Rough figures, taken from calculations and perturbed at random

approximate HSE06 predicts that a missing silicon atom in zirconium silicate (ZrSiO4) (No. 141) (remark: v_Si(0) can rearrange into a lower defect; the host may rearrange around v_Si(0); the host may rearrange around v_Si(-1); v_Si can rearrange into a lower defect) has a trap level E_t − E_v (0/-) of 2.18 eV. approximate HSE06 gives substitutional oxygen on the selenium site neighboring a missing tungsten atom in 2H-tungsten diselenide a trap level E_t − E_v (2-/3-) of 1.28 eV. approximate HSE06 gives substitutional aluminum on the germanium site neighboring substitutional silicon on the germanium site in alpha-quartz germanium dioxide a pair binding energy ((Al_Ge-Si_Ge)^{•} formed from Al_Ge^{•} + Si_Ge^{×}, energy cost of separating the pair) of 0.16 eV. approximate HSE06 predicts that substitutional phosphorus on the carbon site neighboring an oxygen interstitial in 4H-silicon carbide (No. 186) (remark: P_C–O_i(+1) is lower with its parts further apart; at or just beyond a band edge in HSE06) has a trap level E_t − E_v (3+/+) of -0.36 eV. approximate HSE06 gives substitutional zinc on the indium site neighboring substitutional zinc on the indium site in bixbyite indium oxide a pair binding energy (E_F at midgap, energy cost of separating the pair) of 0.69 eV. approximate HSE06 gives a substitutional carbon atom neighboring a nickel interstitial in diamond cubic silicon a pair binding energy ((C_Si-Ni_i)^{×} formed from C_Si^{×} + Ni_i^{×}, energy cost of separating the pair) of -0.17 eV. approximate HSE06 predicts that a boron-on-nitrogen antisite defect neighboring a missing nitrogen atom in h-boron nitride (remark: B_N–v_N(-1) has rearranged away from the named sites) has a pair binding energy ((B_N-v_N)′ formed from B_N′ + v_N^{×}, energy cost of separating the pair) of 1.35 eV. approximate HSE06 predicts that Ge on Al's site next to Ti on Al's site in wurtzite AlN (P63mc) has a trap level E_t − E_v (-/2-) of 5.67 eV.